{"compound": "Pu2Mo4O15", "space_group": "P-1", "system": "(001) surface", "method": "ML-r²SCAN", "surface energy [J/m2]": 0.4}
{"compound": "Ba8BiN2", "space_group": "C2/m", "system": "(010) surface", "method": "ML-r2SCAN+rVV10", "surface energy [J/m2]": 0.3}
{"compound": "(1 0 -2)-oriented ZrLaO4 surface", "space_group": "P21/c", "method": "ML-r²SCAN", "surface energy [J/m2]": 0.8}
{"compound": "(0 1 0)-oriented Bi8Ag3Pr4 surface", "space_group": "Fmmm", "method": "ML-r²SCAN", "surface energy [J/m2]": 0.6}